Machine-learning estimates, not calculations

Within ML-predicted HSE06, La on the Hf site paired with a Na atom at an interstitial site in polar orthorhombic HfO2 is found to have an energy gain upon La_Hf(0) + Na_i(+1) → La_Hf–Na_i(+1) of 0.15 eV.